## orthorhombic TlCuHfS3 in Pnma
ML-r²SCAN, quasi-harmonic to first order results
direction-averaged linear expansion coefficient α_L(300 K) computed with the r2SCAN functional: 17.0 ppm/K

## Sr2P2O7·H2O in P21/c
ML-r²SCAN results
K_0: 64 GPa

## tetragonal Y2UCBi in P4/mmm
ML-r²SCAN results
ΔE_f: -0.59 eV atom⁻¹

## trigonal Sc3CSbN in P-3m1
ML-r²SCAN results
shear modulus of elasticity: 74 GPa

## interface of In0.4375Ga0.5625As with Si0.65625Ge0.34375 on GaAs(001)
ML-HSE06+SOC results
remark: this method failed a lab check
conduction band offset ΔE_c (positive if lower in the first layer): -0.01 eV

## tetragonal CaMnPH in P4/nmm
ML-r²SCAN results
shear modulus of elasticity: 42.2 GPa

## ScNiGa2/InGaP2 (110)
ML-r²SCAN results
interface energy E_int: 0.37 J m⁻²

## 2L-Ta2PtSe6
ML-r²SCAN+rVV10 results
remark: this method failed a lab check
W_sep: 0.343 J m⁻²

## orthorhombic Rb2SiSe3 in Pnma, at 300 kelvin
ML-r²SCAN+rVV10 results
isotope-pure lattice thermal conductivity (LTC): 0.56 W/m·K

## non-crystalline 38.9Ta2O5·21.2Al2O3·16.8Nb2O5·23SiO2
ML-r²SCAN with HSE06's shift results
remark: a learned potential made the glass; this method failed a lab check
predicted optical band gap E_g from the Tauc plot: 4.55 eV

## amorphous Hf$_{25.6}$Al$_{8.5}$Ti$_{1.4}$O$_{59.2}$N$_{5.2}$
ML-r²SCAN+rVV10 results
remark: a learned potential made the glass
mass density (ρ): 8.21 g/cc

## orthorhombic BaSc2ZnO5 in Pnma
ML-r²SCAN results
electron effective mass m*: 1.28 m_0

## P63/mmc PtSb(10-10) on Pca21 HfO2(100)
ML-r²SCAN+rVV10 with HSE06 band edges results
remark: this method failed a lab check
barrier height Φ_Bn: 2.19 eV

## cubic SiC in F-43m, Al interstitial
an ML model of the study of a defect (r²SCAN, against HSE06's band edges) results
remark: further charges may be stable
defect formation energy E_f (E_F at midgap, most favorable chemical potentials): 5.59 eV

## CsTcO2F4 in Cm
ML-r²SCAN+rVV10 results
electron effective mass m*: 24.8 m_0

## HfN/Si (100)
ML-r²SCAN with HSE06 band edges results
remark: this method failed a lab check
barrier height Φ_Bn: 0.49 eV

## tetragonal MoPd3 in I4/mmm
ML-r²SCAN results
ω_p: 4.95 eV

## a-Te0.82Mo0.18
ML-r²SCAN+rVV10 results
remark: a learned potential made the glass
mass density (ρ): 5.70 g/cc

## monoclinic InIrSe3 in P2_1/m
ML-r²SCAN+rVV10 results
hole effective mass: 0.84 m_0

## Gd3NbO7 (010) with a Pt3Si (110) overlayer
ML-r²SCAN+rVV10 results
remark: this method failed a lab check
ideal work of separation: 1.28 J m⁻²

## Mg3Sb2 (10-11)/Bi2Se3O10 (110) interface
ML-r²SCAN+rVV10 with HSE06 band edges results
valence band offset ΔE_v (positive if lower in the substrate): 4.13 eV

## tetragonal ordered LiCd0.5Zn0.5Bi (100) surface in P-4m2
ML-r²SCAN+rVV10 results
vacuum work function: 3.92 eV

## tetragonal LuFe2C2 (112) surface in P4_2/mmc
ML-r²SCAN results
energy of hydrogen adsorption with the regularized-restored SCAN (r²SCAN) functional: -0.89 eV

## a-Ge0.51Y0.37Lu0.12O1.75
ML-r²SCAN results
remark: a learned potential made the glass
zero-frequency dielectric constant: 12.7

## RuO2/GaN (0001)
ML-r²SCAN with HSE06 band edges results
remark: this method failed a lab check
barrier height Φ_Bn: 1.08 eV

## orthorhombic Rb2SrF4 in Pbam
ML-r²SCAN+rVV10 results
shear modulus of elasticity: 15.1 GPa

## ScMoMn3P5 in P-6m2
ML-r²SCAN+rVV10 results
predicted energy band gap: 0.00 eV

## a-Al0.66Mg0.29Sr0.05O1.33
ML-r²SCAN+rVV10 results
remark: a learned potential made the glass
mass density (ρ): 3.13 g/cc

## tetragonal K3(O2)Br in P4/mmm
ML-r²SCAN+rVV10 results
ΔE_f: -1.42 eV atom⁻¹

## Nb (110) coating on LiNbO3 (11−20) (lithium niobate type)
ML-r²SCAN+rVV10 results
remark: this method failed a lab check
ideal work of separation: 2.51 J m⁻²

## monoclinic Ca3Al2P4 in C2/c, P-site Ge
ML-r²SCAN with HSE06 band edges results
remark: further charges may be stable
(0/-) CTL above the VBM: 0.58 eV

## orthorhombic Li2Mn3FeF16 in Pmmm
ML-r²SCAN+U results
predicted energy band gap: 1.15 eV